{"formula": "junction between β-Al1.5Ga0.5O3 and β-Al0.5In0.25Ga1.25O3 on β-Al0.5Ga1.5O3(−201)", "xc": "an ML model of a dielectric-dependent hybrid + SOC", "remark": "this method failed a lab check", "ΔEc (β-Al0.5In0.25Ga1.25O3 relative to β-Al1.5Ga0.5O3) [eV]": -1.0}
{"formula": "Sr0.5Pb0.5TiO3/K0.5Na0.5NbO3 on SrTiO3(001)", "xc": "an ML model of a dielectric-dependent hybrid + SOC", "remark": "this method failed a lab check", "ΔEc (K0.5Na0.5NbO3 relative to Sr0.5Pb0.5TiO3) [eV]": -0.6}
{"formula": "SrSn0.5Ti0.5O3/SrTiO3 on K0.5Ag0.5NbO3(001)", "xc": "an ML model of a dielectric-dependent hybrid + SOC", "remark": "this method failed a lab check", "ΔEc (SrTiO3 relative to SrSn0.5Ti0.5O3) [eV]": -1.2}
{"formula": "junction between Sr0.5Pb0.5Zr0.75Ti0.25O3 and Ba0.5Sr0.5ZrO3 on Ba0.5Pb0.5Zr0.5Sn0.5O3(001)", "xc": "an ML model of a dielectric-dependent hybrid + SOC", "remark": "this method failed a lab check", "ΔEc (Ba0.5Sr0.5ZrO3 relative to Sr0.5Pb0.5Zr0.75Ti0.25O3) [eV]": 0.8}